Estimates, from a fitted model

Each compound, then its ML-estimated total thermal conductivity [W/(m K)]
Mn0.9Zn0.1As0.968 is 5.9
Zn2Sn is 51
La2MoSe6 is 1.15
Tl3In3P8S26Pb3 is 0.68
In1.1Sb0.9Te0.3 is 11.1
Pb3NdSb3S9 is 0.58
Mg0.03Sn0.97S0.81 is 0.97
BaRb2SnSe4 is 0.74
YbSb2Pd2 is 16.5
KSc(WO4)2 (space group C2/c, no. 15) is 2.91
Na8Si2Sb is 0.91